Calculated results with some random noise added

## m-ZrO2, Cl occupying one O site and a single H interstitial on neighbouring sites
approximate HSE06 results
transition level above valence band (+2/0): 3.71 eV

## hexagonal La2O3 (space group P-3m1), Hf at a site normally held by La immediately neighbouring Hf at a site normally held by La
approximate HSE06 results
transition level above valence band (+2/0): 5.02 eV